Surrogate-model predictions

crystal	functional	remark	work of separation W_sep [J/m^2]
Pt2B(0001) covered by Cu3Au(110)	estimated r2SCAN+rVV10	-	3.62
ZrSiSe(001) covered by hexagonal Co(10-11)	estimated r2SCAN+rVV10	-	1.44
Mo2GaC(0001) covered by HfRu(110)	estimated r2SCAN+rVV10	-	5.3
Pnma Ru4Si3(010) on R-3c InF3(01-12)	estimated r2SCAN+rVV10	this method failed a lab check: work of separation	1
Hf3Si2(100) covered by Nb2Se(001)	estimated r2SCAN+rVV10	-	2
AgLaOS(102) covered by cubic CdS(100)	estimated r2SCAN+rVV10	-	0.95
HfTe3(001) covered by Mo3B2(110)	estimated r2SCAN+rVV10	-	1.97
P4/mmm PdHg(101) on P6322 Ni3N(11-21)	estimated r2SCAN+rVV10	-	2.71
MgPd(110) covered by Al(110)	estimated r2SCAN+rVV10	-	2.26
TaB(010) covered by TmIn3(111)	estimated r2SCAN+rVV10	-	3.54
R-3c TeO3(0001) on R-3m RbNdS2(0001)	estimated r2SCAN+rVV10	-	0.8
P6/mmm ThNi2(10-10) on P-3m1 Ta2C(0001)	estimated r2SCAN+rVV10	-	5.26
CaCd2As2(0001) covered by Ti2AlN(0001)	estimated r2SCAN+rVV10	this method failed a lab check: work of separation	2.58
Fm-3m NiSi2(111) on Fd-3m C(111)	estimated r2SCAN+rVV10	this method failed a lab check: work of separation	4.03
Ni(111) on a Sr-terminated SrHfO3(101) (orthorhombic perovskite structure) substrate	estimated r2SCAN+rVV10	this method failed a lab check: a work of adhesion's change between two substrates	1.43
NiO(100) covered by Co2MnSn(100)	estimated r2SCAN+rVV10	this method failed a lab check: work of separation	2.63
Ta5B6(010) covered by Ti2O3(11-20)	estimated r2SCAN+rVV10	-	2.73
PtAs2(110) covered by CoGa3(100)	estimated r2SCAN+rVV10	this method failed a lab check: work of separation	2.06
UO3(100) covered by Al(111)	estimated r2SCAN+rVV10	this method failed a lab check: work of separation	1.77
TaP(001) covered by TiAl3(001)	estimated r2SCAN+rVV10	-	4.46
Pm-3m HoHg(100) on P21/m HfS3(001)	estimated r2SCAN+rVV10	this method failed a lab check: work of separation	2.72
Ag2GeO3(001) covered by Cu2O(110)	estimated r2SCAN+rVV10	-	1.73
GeS(100) covered by Sr3GaN3(0001)	estimated r2SCAN+rVV10	-	0.83
Cu6Sn5(001) covered by hexagonal La(0001)	estimated r2SCAN+rVV10	-	2.46
TiN(001) on a VN(001) (rock salt structure) substrate	estimated r2SCAN+rVV10	this method has passed no lab check, and failed one on pairs that react	1.34
Be(0001) on a MgWO4(010) (wolframite structure) substrate	estimated r2SCAN+rVV10	this method failed a lab check: a work of adhesion's change between two substrates	0.52
BiOI(001) covered by Pd3Sn(111)	estimated r2SCAN+rVV10	this method failed a lab check: work of separation	0.51
Nb(110) covered by Co2FeAl(100)	estimated r2SCAN+rVV10	-	5.23
Si(111) covered by CoGa(111)	estimated r2SCAN+rVV10	this method failed a lab check: work of separation	4.56
RuAl(110) covered by La2BiO2(101)	estimated r2SCAN+rVV10	-	1.98
W(110) on TiAl-ended Ti3AlN(111) (antiperovskite structure)	estimated r2SCAN+rVV10	this method has passed no lab check, and failed one on pairs that react	5.55
Pm-3m ThTe(110) on Fm-3m Li2Te(111)	estimated r2SCAN+rVV10	this method failed a lab check: work of separation	0.7